Machine-learning estimates, not calculations

ML-predicted HSE06 predicts that a W_Hf substitution next to interstitial Li in polar orthorhombic HfO2 in Pca21 has an energy gain upon W_Hf(-3) + Li_i(+1) → W_Hf–Li_i(-2) of 1.24 eV.
ML-HSE06 predicts that the As_C-F_i complex in 4H-SiC in P63mc has a charge-neutral pair binding energy of 3.78 eV.